A fitted model's guesses for known or invented materials (not simulated directly):

Within ML-DFT-r2SCAN, CoNb2O3 (P4/mmm) is found to have an estimated bandgap of 0.00 eV.
Within ML-DFT-r2SCAN, Ta4WRu3 (#63) (remark: without LO-TO splitting) is found to have a maximum zone-center phonon frequency (no LO-TO splitting) of 237 cm^-1.
Within ML-r2SCAN+rVV10, BiGaO2(CO3) (#14) is found to have a formation energy of -1.66 eV/atom.
Within ML-DFT-r2SCAN, amorphous FeHfAl (atomic ratio Fe:Hf:Al = 59:21:20) (remark: a learned potential made the glass) is found to have an E_form of -0.06 eV/atom.
Within ML-DFT-HSE06, BeAl2SiO6 (#5) is found to have an estimated bandgap of 7.33 eV.
Within ML-r2SCAN with HSE06 band edges, the CaSi/AlGaN2(10-10) interface (remark: this method failed a lab check) is found to have an n-type SBH of 1.55 eV.
The N_O defect in K3IO5 (#63) was studied in ML-DD-RSH-CAM (remark: further charges may be stable), where its trap level Et − Ev (0/-1) equals 5.05 eV.
A (2 0 1) slab of CaHf2TeO8 (#65) was studied in ML-DFT-r2SCAN, where its specific surface energy equals 1.14 J/m2.
Within ML-DFT-r2SCAN, BaW7F12 (Im-3) is found to have an estimated bandgap of 1.74 eV.
Within ML-r2SCAN+rVV10, Rh2WO7 (R3) is found to have an estimated bandgap of 0.00 eV.
A (0 0 1) slab of Er3Si4 (#71) was studied in ML-DFT-r2SCAN, where its specific surface energy equals 1.13 J/m2.
Within ML-DFT-r2SCAN, the Ni_Pt–Pt_Ni double antisite in Ni9Pt (#139) (charge: 0) is found to have a ΔE for site exchange of a nearby atom pair of -0.09 eV.
Within ML-DFT-HSE06, amorphous S68La20Ti12 oxide (remark: a learned potential made the glass) is found to have an estimated Eg (with band tails) of 4.46 eV.
Within ML-DFT-r2SCAN, La3Ta9Be3N20 (P21/m) is found to have a conduction-band effective mass of 0.66 mₑ.
Within ML-r2SCAN+U on a learned potential's paths, Ba diffusing interstitially in BaDyCo4O7 (#36) (ion charge: 1, path: the easiest) is found to have an activation barrier for hopping of 0.93 eV.
Within ML-DFT-r2SCAN, amorphous Zr56Hf28Nb16 oxide (remark: a learned potential made the glass) is found to have an ε(0) of 22.6.
Within ML-r2SCAN+rVV10, the Pt(001)/TaN(001) (rock salt type) interface (remark: this method failed a lab check) is found to have an ideal work of separation (W_sep) of 4.29 J/m2.
Within ML-r2SCAN+U, AcPaMo2O8 (#82) is found to have a conduction-band effective mass of 6.8 mₑ.
Al2O3 with a crystalline Nb3Ta overlayer was studied in ML-DFT-r2SCAN (remark: a learned potential made the glass; this method failed a lab check), where its eWF equals 3.95 eV.
Within ML-r2SCAN with HSE06 band edges, Co on Ta's site in AlTaO4 (C2/m) (in the growth that favours it most) (remark: further charges may be stable) is found to have a formation energy with the Fermi level at midgap of 2.20 eV.
MgV3CrSnF18 (P21/c) was studied in ML-r2SCAN+U, where its conduction-band effective mass equals 14.0 mₑ.
YCoNiSi2 (#119) was studied in ML-DFT-r2SCAN, where its bulk modulus equals 146 GPa.
The N_Se defect in La4O4TeSe (#164) was studied in an ML model of the study of a defect (r2SCAN, against HSE06's band edges) (remark: further charges may be stable), where its E_f(defect) at EF = (EV + EC)/2 for the most favorable chemical potentials equals 1.28 eV.
Within ML-r2SCAN+rVV10, Zr2Ti4Co4SbAs3 (#225) is found to have an estimated bandgap of 0.00 eV.
the Cd(0001)/rhombohedral trifluoride-type AlF3(01−12) interface was studied in ML-r2SCAN+rVV10 (remark: this method failed a lab check), where its ideal work of separation (W_sep) equals 0.27 J/m2.
Within an ML model of a dielectric-dependent hybrid + SOC, β-Al0.75Ga1.25O3/β-Al1.25In0.5Ga0.25O3 on β-Al0.25Ga1.75O3(−201) (remark: this method failed a lab check) is found to have an Ev(β-Al0.75Ga1.25O3) - Ev(β-Al1.25In0.5Ga0.25O3) of -0.24 eV.
Within ML-r2SCAN+rVV10, the Ir(111)/rock salt-type NbN(110) interface (remark: this method failed a lab check) is found to have an ideal work of separation (W_sep) of 4.25 J/m2.
Within ML-r2SCAN, quasi-harmonic to first order, Nd2Rh5PtB (#123) is found to have a r²SCAN orientation-averaged coefficient of linear thermal expansion at room temperature of 9.7 ppm/K.
Ba2Ac4LaH19 (#200) was studied in ML-DFT-HSE06, where its estimated bandgap equals 2.45 eV.
Within ML-DFT-HSE06, the Cr_As defect in MgBeGe2As4 (#82) (remark: further charges may be stable) is found to have a trap level Et − Ev (0/-1) of 0.68 eV.
W2Y4Sc2N7 (#166) was studied in ML-DFT-r2SCAN, where its estimated bandgap equals 0.00 eV.
Cu2O(AsO3)F (Fdd2) was studied in ML-DFT-HSE06, where its estimated bandgap equals 3.88 eV.